Calculated results with some random noise added

4H-silicon carbide, Mg at the Si position complexed with an O interstitial defect (Mg$_{\mathrm{Si}}$–O$_{\mathrm{i}}$); approximate hybrid DFT (HSE06); transition level above valence band (-1/-2) 3.03 eV
hexagonal lanthanum oxide [P$\bar{3}$m1], Zr at the La position complexed with an O vacancy defect (Zr$_{\mathrm{La}}$–Vac$_{\mathrm{O}}$); approximate hybrid DFT (HSE06); binding energy (positive if they attract) (Zr_La(+1) + v_O(0) → Zr_La–v_O(+1)) 0.22 eV
monoclinic HZO (HfZrO$_{4}$) [Pc], N at the O position complexed with Sr at the Hf position (N$_{\mathrm{O}}$–Sr$_{\mathrm{Hf}}$), an ordered alloy; approximate hybrid DFT (HSE06); transition level above valence band (+2/+1) 1.49 eV
α-gallium nitride, As at the N position complexed with a Ga vacancy defect (As$_{\mathrm{N}}$–Vac$_{\mathrm{Ga}}$); approximate hybrid DFT (HSE06) (remark: As_N–v_Ga(0) can rearrange into a lower defect; As_N–v_Ga can rearrange into a lower defect); binding energy (positive if they attract) (As_N(0) + v_Ga(0) → As_N–v_Ga(0)) 4.01 eV
fluorite-type calcium fluoride, migration of the Cl interstitial, q=-1; approximate DFT (r2SCAN) (remark: In r2SCAN a form with the displaced host atom further from the guest, or the host further rearranged, lies up to 0.5 eV below the lowest compact form; The lowest form's or the saddle's largest moves, in the smaller cell and then in HSE06, add up to over 0.8 Å, so HSE06's value is less sure); migration barrier (in all three dimensions) 0.4 eV
zinc-blende boron nitride, migration of the As interstitial, q=+5; approximate DFT (r2SCAN) (remark: In r2SCAN a form with the displaced host atom further from the guest, or the host further rearranged, lies up to 1.0 eV below the lowest compact form); migration barrier (in all three dimensions) 7.52 eV
HfO2 [Pca21], Si on Hf's site next to Ta on Hf's site; approximate hybrid DFT (HSE06) (remark: the host may rearrange around Si_Hf–Ta_Hf(+3)); binding energy (positive if they attract) (Si_Hf(+1) + Ta_Hf(+1) + h⁺ → Si_Hf–Ta_Hf(+3)) 0.16 eV
wurtzite AlN [P63mc], Be on Al's site next to Mg on Al's site; approximate hybrid DFT (HSE06); binding energy (positive if they attract) (Be_Al(0) + Mg_Al(-1) → Be_Al–Mg_Al(-1)) 0.4 eV
α-quartz silica, B at the Si position complexed with C at the O position (B$_{\mathrm{Si}}$–C$_{\mathrm{O}}$); approximate hybrid DFT (HSE06); transition level above valence band (0/-1) 4.92 eV
CuAu-type InGaAs$_{2}$, Te at the As position complexed with an In vacancy defect (Te$_{\mathrm{As}}$–Vac$_{\mathrm{In}}$), an ordered alloy; approximate hybrid DFT (HSE06) (remark: v_In can rearrange into a lower defect); binding energy (positive if they attract) (Te_As(+1) + v_In(-2) → Te_As–v_In(-1)) 1 eV
zinc-blende cadmium telluride, P at the Te position complexed with a Cd vacancy defect (P$_{\mathrm{Te}}$–Vac$_{\mathrm{Cd}}$); approximate hybrid DFT (HSE06) (remark: P_Te–v_Cd(+3) can rearrange into a lower defect; the host may rearrange around P_Te–v_Cd(+1); P_Te–v_Cd can rearrange into a lower defect); transition level above valence band (+3/+1) 0.27 eV
β-gallium oxide, Fe at the Ga position complexed with a Li interstitial defect (Fe$_{\mathrm{Ga}}$–Li$_{\mathrm{i}}$); approximate hybrid DFT (HSE06); binding energy (positive if they attract) (between neutral defects) 1.62 eV
diamond cubic Si [Fd-3m], Bi on Si's site next to interstitial Si; approximate hybrid DFT (HSE06); binding energy (positive if they attract) (Bi_Si(+1) + Si_i(+2) → Bi_Si–Si_i(+3)) -0.27 eV
2H-MoS2 [P63/mmc], Cl on S's site next to a vacancy of Mo; approximate hybrid DFT (HSE06) (remark: Cl_S–v_Mo(-3) may not be converged; v_Mo(-3) may not be converged); binding energy (positive if they attract) (Cl_S(0) + v_Mo(-3) → Cl_S–v_Mo(-3)) 1.84 eV
cubic Y2O3 [Ia-3], F on O's site next to interstitial O; approximate hybrid DFT (HSE06) (remark: the host may rearrange around F_O–O_i(+1)); binding energy (positive if they attract) (F_O(+1) + O_i(0) → F_O–O_i(+1)) 0.25 eV
cubic indium oxide, Si at the In position complexed with Si at the In position (Si$_{\mathrm{In}}$–Si$_{\mathrm{In}}$); approximate hybrid DFT (HSE06); binding energy (positive if they attract) (Si_In(+1) + Si_In(+1) → Si_In–Si_In(+2)) 0.63 eV
anatase titanium dioxide [I4$_{1}$/amd], O vacancy defect complexed with a H interstitial defect (Vac$_{\mathrm{O}}$–H$_{\mathrm{i}}$); approximate hybrid DFT (HSE06) (remark: the atom fills the vacancy); transition level above valence band (+3/+1) 3.07 eV
monoclinic ZrO2 [P21/c], Ga on Zr's site next to N on O's site; approximate hybrid DFT (HSE06) (remark: the host may rearrange around N_O(+3)); binding energy (positive if they attract) (Ga_Zr(-1) + N_O(+3) → Ga_Zr–N_O(+2)) 2.3 eV
diamond-cubic germanium [Fd$\bar{3}$m], substitutional Al atom complexed with a substitutional P atom (Al$_{\mathrm{Ge}}$–P$_{\mathrm{Ge}}$); approximate hybrid DFT (HSE06); binding energy (positive if they attract) (between neutral defects) 1.43 eV
zinc-blende InP [F-43m], O on P's site next to P on In's site; approximate hybrid DFT (HSE06); binding energy (positive if they attract) (Fermi level at the conduction band's bottom) 2.03 eV
diamond (carbon), substitutional N atom complexed with a substitutional Sn atom (N$_{\mathrm{C}}$–Sn$_{\mathrm{C}}$); approximate hybrid DFT (HSE06); transition level above valence band (+1/0) 3.26 eV
zinc-blende gallium arsenide, N at the As position complexed with a Li interstitial defect (N$_{\mathrm{As}}$–Li$_{\mathrm{i}}$); approximate hybrid DFT (HSE06); binding energy (positive if they attract) (N_As(0) + Li_i(+1) → N_As–Li_i(+1)) -0.28 eV
alpha-Al2O3 [R-3c], C on Al's site next to interstitial H; approximate hybrid DFT (HSE06); binding energy (positive if they attract) (between neutral defects) 5.2 eV
wurtzite zinc oxide [P6$_{3}$mc], S at the O position complexed with the Zn self-interstitial (S$_{\mathrm{O}}$–Zn$_{\mathrm{i}}$); approximate hybrid DFT (HSE06); binding energy (positive if they attract) (between neutral defects) -0.17 eV